hexagonal SrNi4C (P6/mmm, No. 191), (30-31) surface plane by ML-r2SCAN+D4 -> vacuum work function 3.35 eV
rhombohedral CaLa2GeO6 (R-3, No. 148) by ML-r2SCANh -> predicted band gap Eg 5.91 eV
non-crystalline AsSbSe (atomic ratio As:Sb:Se = 12:10:78) by ML-r2SCAN with HSE06's shift (remark: a learned potential made the glass; this method failed a lab check) -> predicted Eg (Tauc) 1.36 eV
non-crystalline GaGeS (atomic ratio Ga:Ge:S = 13:7:80) by ML-HSE (remark: a learned potential made the glass) -> predicted Eg excluding tail states 2.53 eV
orthorhombic Rb3ReO5 (P212121, No. 19), (001) surface plane by ML-r²SCAN -> ionization energy 4.04 eV
CdCl2 (0001) [R-3m] on top of CdS (10-10) [P63mc] by ML-r2SCAN+rVV10 with HSE06 band edges -> valence band discontinuity ΔEv (positive if higher in CdCl2) -2.30 eV
monoclinic CaTaCu2As3 (C2, No. 5), (10-1) surface plane, from the bulk band edges by ML-HSE -> ionization energy 4.58 eV
P63/mmc La(0001) on Pm-3m RbGeI3(100) by ML-r2SCAN+rVV10 (remark: this method failed a lab check) -> work of separation per unit area 1.74 J/m2
monoclinic K2USeO7 (P21/c, No. 14) by ML-r2SCAN+rVV10 -> compression modulus 39.5 GPa
two-layer LuCl slab by ML-r2SCAN+rVV10 (remark: this method failed a lab check) -> separation energy per unit area 0.255 J/m2
K2Pt3Bi3 (P63/mcm) by ML-HSE -> predicted band gap Eg 0.00 eV
amorphous Hf80Si20 oxynitride with 37% N by ML-r2SCAN with HSE06's shift (remark: a learned potential made the glass; this method failed a lab check) -> predicted Eg (Tauc) 3.73 eV
non-crystalline Zr27.2Ta3.6Al2.3O66.9 by ML-r2SCAN+rVV10 (remark: a learned potential made the glass) -> mass density ρm 5.75 g/cc
monolayer SnSe/Y (0001) by ML-r2SCAN+rVV10 -> unrelaxed work of adhesion 3.91 J/m2
tetragonal CoNiGe4 (P4/mmm, No. 123), Co–Ni antisite pair, charge: 0 by ML-r²SCAN -> energy cost of swapping two nearby atoms 0.08 eV
MgBe2N2 (10-11) [P-3m1] on top of Sr3GaN3 (0001) [P63/m] by ML-r2SCAN+rVV10 with HSE06 band edges -> valence band discontinuity ΔEv (positive if higher in MgBe2N2) 0.37 eV